# Approximate values from a learned model

Crystal  Space group  Theory  Result
Na<sub>3</sub>In<sub>4</sub>Bi<sub>4</sub>  #71  ML-r2SCAN+rVV10  plasma frequency 3.65 eV
Pd<sub>3</sub>Fe<sub>8</sub>Ir  #160  ML-r2SCAN  plasma frequency 4.31 eV
Zr<sub>4</sub>Cu<sub>5</sub>Ir<sub>5</sub>Pt<sub>6</sub>  #36  ML-r2SCAN  plasma frequency 2.85 eV
Mn<sub>2</sub>PdPt<sub>5</sub>  #55  ML-r2SCAN  plasma frequency 5.15 eV
CaYCoCu<sub>2</sub>AgP<sub>4</sub>  #156  ML-r2SCAN+rVV10  plasma frequency 3.09 eV
TbGa<sub>4</sub>Ni<sub>12</sub>B<sub>2</sub>  #166  ML-r2SCAN  plasma frequency 2.94 eV
Sc<sub>2</sub>CuTe  #63  ML-r2SCAN  plasma frequency 2.74 eV
Co<sub>3</sub>Ge<sub>5</sub>Rh<sub>2</sub>  #166  ML-r2SCAN  plasma frequency 4.08 eV
ScPtZnAl  #216  ML-r2SCAN  plasma frequency 4.39 eV
Sc<sub>4</sub>MgZn<sub>5</sub>  #123  ML-r2SCAN  plasma frequency 4.00 eV
La<sub>3</sub>Pt  #62  ML-r2SCAN  plasma frequency 1.92 eV
Ir4Cu2H3  Amm2  ML-r2SCAN  plasma frequency 5.33 eV
ScHf<sub>2</sub>As  #131  ML-r2SCAN  r2SCAN plasma frequency 3.32 eV
Hf<sub>6</sub>Nb<sub>6</sub>Ag<sub>3</sub>Au<sub>2</sub>  #17  ML-r2SCAN  plasma frequency 3.07 eV
Fe<sub>8</sub>Co<sub>3</sub>Ni  #123  ML-r2SCAN  plasma frequency 6.05 eV
Ti<sub>3</sub>V<sub>3</sub>Ga<sub>3</sub>Fe<sub>3</sub>Cu<sub>6</sub>Ag<sub>4</sub>  #11  ML-r2SCAN  plasma frequency 2.43 eV